Approximate values from a learned model for materials that may not exist (not simulated directly)

When monoclinic Ca6AsP2Cl3 (space group P2/c, no. 13) is calculated with ML-r²SCAN+rVV10, the hole DOS effective mass is 2.54 m_e.
When Ba2SrCa3Ag6As6 (space group P-3m1) is calculated with ML-r²SCAN+rVV10, the vibrational free energy at 1000 K is -486 meV atom⁻¹.
We ran ML-r²SCAN on monoclinic ScY2 (space group C2/c, no. 15) and found that its fraction of incident sunlight absorbed by an opaque specimen is 45.4 %.
When triclinic BaSnRuO5 (space group P-1, no. 2) (at 300 K) is calculated with ML-r²SCAN, the lattice thermal conductivity including grain-boundary scattering (100 nm grains) is 3.79 W/mK.